| formula | functional | remark | interlayer separation energy [J/m^2] |
|---|---|---|---|
| bilayer of BiCuAs2Se6 | ML-r²SCAN+rVV10 | this method failed a lab check | 0.30 |